Surrogate-model predictions

Q: What does ML-predicted r2SCAN give for Mo on interstitial sites in the +4 charge state in ZnSe (zinc-blende)?
A: The migration barrier is 1.38 eV.

Q: What does ML-r2SCAN give for Ba_Ge with a neighbouring V_Ge carrying total charge +2 in Ge (diamond-cubic)?
A: The activation energy for migration is 2.1 eV.

Task: estimate the ML-predicted HSE06 result for N migration by the interstitial mechanism in InP (F-43m) (zinc-blende, charge -3).
Answer: migration barrier 1.73 eV

Q: What does ML-estimated r2SCAN give for He in interstitial configuration with charge +2 in ZnTe (zinc-blende)?
A: The migration barrier is 0.74 eV.

Task: estimate the ML-estimated r2SCAN result for Ti in interstitial configuration [+3] in zinc-blende ZnS.
Answer: kinetic barrier to long-range diffusion 1.45 eV

Q: What does ML-predicted HSE06 give for W atom at an interstitial site carrying total charge +3 in Al2O3 (R-3c) (corundum)?
A: The hopping barrier for long-range diffusion is 3.37 eV.

Q: What does estimated HSE06 give for migration of interstitial P in YOF (R-3m) (rhombohedral, charge +1)?
A: The long-range migration barrier is 1.24 eV.

Task: estimate the estimated r2SCAN result for mobile interstitial Cr in the +1 charge state in quartz-type GeO2.
Answer: activation energy for migration 0.32 eV